Predictions of a model fitted to DFT for possibly hypothetical materials (not first-principles results)

* La4BiSbTeAs [Imma]: ML-r2SCAN+rVV10 DOS at the Fermi level 0.34 per eV per atom
* triclinic C₁₂H₂₂BeCl₂O₄S₂ [P1̄]: ML-r2SCAN+rVV10 energy offset between the first and second valence bands 0.03 eV
* Mo(110) on Hf-ended HfB2(0001) (aluminium diboride structure): ML-r2SCAN+rVV10 film–substrate separation 2.5 Å
* Pb2ScRuO6 [C2/m], (20-1) surface: ML-DFT (r2SCAN) height of occupied surface states above the valence-band maximum (VBM) 0.17 eV